Estimated by a model fitted to DFT

crystal & functional & remark & work of separation [J/m²] \\
\hline
P63/mcm Zr5Al3C(10-10) on Ibam SiS2(010) & ML-predicted r²SCAN+rVV10 & this method failed a lab check: work of separation & 1.61 \\
rutile RuO2(110)/rhombohedral Ca2AsI(0001) & ML-predicted r²SCAN+rVV10 & this method failed a lab check: work of separation & 0.34 \\